Estimated by a model fitted to DFT

| Formula | Functional | Interface separation energy [J/m2] |
|---|---|---|
| ScPd₃(110)/Ag₂F(101̄0) interface | surrogate r2SCAN+rVV10 | 2.9 |